Formula; Symmetry; System; Method; Result
Cs4Mg3In4Ir2S14; R-3m; -; ML-r²SCANh; formation energy per atom -1.13 eV/atom
CdGaAsTe; R3m; (11-20) surface; ML-r2SCAN; ionization potential (IP) 5.22 eV